A fitted model's guesses for known or invented materials (not calculations).

compound	symmetry	system	functional	surface energy [J/m²]
CuMg9O10	C2/m, monoclinic	(30-1) face	ML-DFT (r2SCAN)	1.0
Mn2S	Pca21	(102) surface	ML-r2SCAN+rVV10	1.0
Y3Sc4	Immm	(110) surface	ML-DFT (r2SCAN)	1.1
Ca2Sn5Te8	P4/mmm	(001) surface	ML-r2SCAN+rVV10	0.3
KAgSn	I4/mmm, tetragonal	(314) face	ML-DFT (r2SCAN)	0.3
GdNi3AlO	P6/mmm	(20-21) surface	ML-DFT (r2SCAN)	1.7
Be4BiPSe4	Cmc2_1, orthorhombic	(110) face	ML-DFT (r2SCAN)	0.4
Sr2Ga2O5	Ima2, orthorhombic	(110) face	ML-r2SCAN+rVV10	1.4